Predictions of a model fitted to DFT.

- hexagonal Hf2SiN (P63/mmc), neutral N vacancy (V_{N}): ML-r2SCAN meta-GGA change of the net moment by a vacancy -0.002 μB
- hexagonal SrNi3 (P63/mmc), neutral Ni vacancy (V_{Ni}): ML-r2SCAN meta-GGA change of the net moment by a vacancy 0.058 μB
- tetragonal GaMn4B5 (I4/m), neutral B vacancy (V_{B}): ML-r2SCAN meta-GGA change of the net moment by a vacancy 0.470 μB
- triclinic Zr7(AsO4)6 (P-1), neutral Zr vacancy (V_{Zr}): ML-r2SCAN+U change of the net moment by a vacancy 0.738 μB
- monoclinic cobalt arsenic sulfide (Pc), neutral As vacancy (V_{As}): ML-r2SCAN+rVV10 change of the net moment by a vacancy 0.921 μB
- monoclinic Ag2B2TeS3 (C2), neutral Te vacancy (V_{Te}): ML-r2SCAN meta-GGA change of the net moment by a vacancy -0.005 μB
- hexagonal TiCr4C4 (P6222), neutral C vacancy (V_{C}): ML-r2SCAN meta-GGA change of the net moment by a vacancy 1.262 μB
- Pd5Sn3 (Pbcm), neutral Pd vacancy: ML-r2SCAN meta-GGA change of the net moment by a vacancy 0.000 μB
- hexagonal CdZr4N3 (P63/mmc), neutral N vacancy (V_{N}): ML-r2SCAN meta-GGA change of the net moment by a vacancy -0.001 μB
- cubic Ba2GaTaO6 (Fm-3m), neutral O vacancy (V_{O}): ML-r2SCAN meta-GGA change of the net moment by a vacancy 0.004 μB
- monoclinic Ba6SnO2 (C2/m), neutral O vacancy (V_{O}): ML-r2SCAN meta-GGA change of the net moment by a vacancy 0.008 μB
- NiSc2S3 (C2/c), neutral S vacancy: ML-r2SCAN meta-GGA change of the net moment by a vacancy 0.005 μB
- rhombohedral HfLaC (R3m), neutral C vacancy (V_{C}): ML-r2SCAN meta-GGA change of the net moment by a vacancy 0.003 μB
- AgYSe2 (P3m1), neutral Se vacancy: ML-r2SCAN meta-GGA change of the net moment by a vacancy 0.000 μB
- orthorhombic ZrTc2N3 (Immm), neutral N vacancy (V_{N}): ML-r2SCAN meta-GGA change of the net moment by a vacancy 0.010 μB
- tetragonal SrIn2Se4 (I-42m), neutral Se vacancy (V_{Se}): ML-r2SCAN+rVV10 change of the net moment by a vacancy 0.001 μB
- M-gadolinium orthoniobate, neutral Gd vacancy (V_{Gd}): ML-r2SCAN meta-GGA change of the net moment by a vacancy 3.325 μB
- monoclinic CdHf5N6 (C2/m), neutral N vacancy (V_{N}): ML-r2SCAN meta-GGA change of the net moment by a vacancy 0.000 μB
- monoclinic Pt3Sn4 (C2/m), neutral Pt vacancy (V_{Pt}): ML-r2SCAN meta-GGA change of the net moment by a vacancy -0.001 μB
- BaO2 (I4/mmm), neutral O vacancy: ML-r2SCAN+rVV10 change of the net moment by a vacancy -0.004 μB
- tetragonal K9Rb3LiAg3Au (P-421m), neutral Li vacancy (V_{Li}): ML-r2SCAN meta-GGA change of the net moment by a vacancy 0.006 μB
- ZnAu2O4 (C2/m), neutral O vacancy: ML-r2SCAN meta-GGA change of the net moment by a vacancy -0.003 μB
- tetragonal InCaScO4 (I4mm), neutral O vacancy (V_{O}): ML-r2SCAN meta-GGA change of the net moment by a vacancy 0.002 μB
- orthorhombic SrCoZn2 (Cmcm), neutral Zn vacancy (V_{Zn}): ML-r2SCAN meta-GGA change of the net moment by a vacancy 0.091 μB
- triclinic Ti2SnPbS8 (P-1), neutral S vacancy (V_{S}): ML-r2SCAN meta-GGA change of the net moment by a vacancy 0.002 μB
- monoclinic Ba2Zr3Se8 (C2/m), neutral Se vacancy (V_{Se}): ML-r2SCAN meta-GGA change of the net moment by a vacancy 0.011 μB
- tetragonal SrYMgAsO6 (P42/mmc), neutral O vacancy (V_{O}): ML-r2SCAN meta-GGA change of the net moment by a vacancy 0.001 μB
- tetragonal LaNbPd6 (P4/mmm), neutral Pd vacancy (V_{Pd}): ML-r2SCAN meta-GGA change of the net moment by a vacancy 0.005 μB
- triclinic Ba4Ge2S5Se3 (P1), neutral S vacancy (V_{S}): ML-r2SCAN+rVV10 change of the net moment by a vacancy 0.003 μB
- monoclinic RbPrGeSe4 (P21), neutral Se vacancy (V_{Se}): ML-r2SCAN meta-GGA (remark: 4f moments left out) change of the net moment by a vacancy 0.003 μB
- NiZrO3 (Pnma), neutral O vacancy: ML-r2SCAN meta-GGA change of the net moment by a vacancy 0.003 μB
- rhombohedral Ca3In2As2S2 (R-3m), neutral S vacancy (V_{S}): ML-r2SCAN meta-GGA change of the net moment by a vacancy -0.003 μB